Estimates for ideal, clean interfaces

KTaO3(110) with a Ga(010) overlayer | ML-estimated r²SCAN+rVV10 (remark: this method failed a lab check: a work of adhesion's change between two substrates) | work of separation 0.76 J/m²
hexagonal Tl(10-11)/hexagonal K3Bi(0001) interface | ML-estimated r²SCAN+rVV10 (remark: this method failed a lab check: work of separation) | work of separation 0.56 J/m²
trigonal Mg4Ta2O9(0001)/hexagonal AlN(10-10) interface | ML-estimated r²SCAN+rVV10 | work of separation 1.95 J/m²
orthorhombic CaPtO3(011)/cubic CuBr(100) interface | ML-estimated r²SCAN+rVV10 | work of separation 0.95 J/m²
cubic Co2MnSi(110)/tetragonal CuAlSe2(110) interface | ML-estimated r²SCAN+rVV10 (remark: this method failed a lab check: work of separation) | work of separation 1.65 J/m²
orthorhombic Ta5B6(010)/cubic Ir(100) interface | ML-estimated r²SCAN+rVV10 | work of separation 6.44 J/m²
hexagonal BN(0001)/cubic YNiSb(110) interface | ML-estimated r²SCAN+rVV10 | work of separation 0.42 J/m²
W(111) (Pm-3n)/monoclinic MoTe2(001) interface | ML-estimated r²SCAN+rVV10 | work of separation 2.39 J/m²
R-3m PtCoO2(01-12) on Cmc21 BaMgF4(010) | ML-estimated r²SCAN+rVV10 (remark: this method failed a lab check: work of separation) | work of separation 0.68 J/m²
tetragonal PdHg(110)/cubic Ti3InN(111) interface | ML-estimated r²SCAN+rVV10 | work of separation 2.94 J/m²
Mo2N(101) with an Y(0001) overlayer | ML-estimated r²SCAN+rVV10 (remark: this method has passed no lab check, and failed one on pairs that react) | work of separation 3.96 J/m²
I41/amd Sn(110) on Cmcm Fe3Al2Si4(001) | ML-estimated r²SCAN+rVV10 | work of separation 2.24 J/m²
tetragonal Y2BiO2(001)/cubic TiPtGe(100) interface | ML-estimated r²SCAN+rVV10 (remark: this method failed a lab check: work of separation) | work of separation 2.57 J/m²
cubic KMgH3(110)/tetragonal InGaAs2(001) [zincblende (100)] interface | ML-estimated r²SCAN+rVV10 | work of separation 0.93 J/m²
cubic Ir(111)/hexagonal NbSi2(10-11) interface | ML-estimated r²SCAN+rVV10 | work of separation 4.8 J/m²
cubic Ta(110)/rhombohedral MgPdF6(01-12) interface | ML-estimated r²SCAN+rVV10 (remark: this method failed a lab check: work of separation) | work of separation 5.79 J/m²